These calculated values have been blurred a little, so none is exact

Formula	Space group	System	Method	Remark	Result
4H-SiC	-	Ge occupying one Si site as a nearest neighbour of the Be_Si substitutional defect	approximate HSE06	-	energy released by the reaction Be_Si(-1) + Ge_Si(0) → Be_Si–Ge_Si(-1) -0.16 eV
quartz (SiO2)	P3221	one F atom in an interstitial position as a nearest neighbour of one B atom in place of a host Si atom	approximate HSE06	B_Si–F_i(-2) is lower with its parts further apart; B_Si–F_i can rearrange into a lower defect; F_i can rearrange into a lower defect	fixed-charge binding energy (q = -2) -1.31 eV